## CoNiGa3 (P2/m)
ML-DFT-r2SCAN results
Drude plasma energy ħΩ_p: 3.99 eV

## CoNiCu2 (P-6m2)
ML-DFT-r2SCAN results
Drude plasma energy ħΩ_p: 6.30 eV

## Ni10P2Pt19Rh2 (P-1)
ML-DFT-r2SCAN results
Drude plasma energy ħΩ_p: 3.34 eV

## ZnGa3Al4 (I41/amd)
ML-DFT-r2SCAN results
Drude plasma energy ħΩ_p: 9.54 eV